| Compound | Symmetry | Case | Theory | Formation energy of a close antisite pair [eV] |
|---|---|---|---|---|
| Ca<sub>7</sub>CuPt<sub>2</sub>O<sub>12</sub> | C2 | one calcium and one copper atom with their lattice sites swapped, charge: 0 | ML-DFT (r2SCAN) | 0.13 |
| CaGa<sub>2</sub>Ge<sub>2</sub> | I4/mmm | one gallium and one germanium atom with their lattice sites swapped, charge: 0 | ML-DFT (r2SCAN) | 0.49 |
| Y<sub>5</sub>AlV<sub>6</sub> | C2/m | one yttrium and one aluminum atom with their lattice sites swapped, charge: 0 | ML-DFT (r2SCAN) | 1.37 |
| silver indium oxide (AgInO<sub>2</sub>) | R-3m | one silver and one indium atom with their lattice sites swapped, charge: 0 | ML-DFT (r2SCAN) | 3.99 |
| Hg3V2S8 | P21/c | Hg and V on each other's sites, charge: 0 | ML-DFT (r2SCAN) | 1.99 |
| Li<sub>2</sub>TaGeO<sub>5</sub> | P4<sub>2</sub>/mnm | one oxygen and one germanium atom with their lattice sites swapped, charge: 0 | ML-DFT (r2SCAN) | 6.84 |
| TiTa<sub>3</sub> | I4/mmm | one tantalum and one titanium atom with their lattice sites swapped, charge: 0 | ML-DFT (r2SCAN) | -0.04 |
| CuRhZrS<sub>4</sub> | P4<sub>1</sub>22 | one zirconium and one rhodium atom with their lattice sites swapped, charge: 0 | ML-DFT (r2SCAN) | 0.55 |
| Pd<sub>6</sub>Ga<sub>2</sub>B | Fm-3m | one palladium and one gallium atom with their lattice sites swapped, charge: 0 | ML-DFT (r2SCAN) | 1.69 |
| Co3Si2 | P-3m1 | Co and Si on each other's sites, charge: 0 | ML-DFT (r2SCAN) | 2.62 |
| BAl<sub>7</sub>N<sub>8</sub> | Cm | one aluminum and one boron atom with their lattice sites swapped, charge: 0 | ML-DFT (r2SCAN) | -0.89 |
| MgSiO3 | P-1 | Mg and Si on each other's sites, charge: 0 | ML-DFT (r2SCAN) | 3.14 |
| Ge4Te3S | P-1 | S and Te on each other's sites, charge: 0 | ML-r²SCAN+rVV10 | -0.04 |
| Hf9W4S | P63/mmc | Hf and S on each other's sites, charge: 0 | ML-DFT (r2SCAN) | 3.72 |
| Mg<sub>5</sub>Po<sub>3</sub>Se<sub>2</sub> | I-4m2 | one magnesium and one polonium atom with their lattice sites swapped, charge: 0 | ML-DFT (r2SCAN) | 5.46 |
| Sc3GdRu2 | P4/mmm | Gd and Sc on each other's sites, charge: 0 | ML-DFT (r2SCAN) | 0.32 |